Approximate values from a learned model for possibly hypothetical materials (not calculations):

amorphous Ag0.89C0.11 (density 2.416 g/cm³) by ML-r2SCAN+rVV10 (remark: a learned potential made the glass) => per-atom formation energy 0.22 eV/atom
amorphous ZrAlScOxNy (Zr:Al:Sc = 86:9:5, O:N = 90:10) by ML-r2SCAN+rVV10 (remark: a learned potential made the glass) => per-atom formation energy -3.41 eV/atom